Estimated by a model fitted to DFT

At the ML-predicted HSE06 level, the Sc-on-Ga substitution in the first coordination shell of Al on the Ga sublattice in zinc-blende GaAs shows a defect-pair binding energy for Al_Ga(0) + Sc_Ga(0) → Al_Ga–Sc_Ga(0) of -0.01 eV.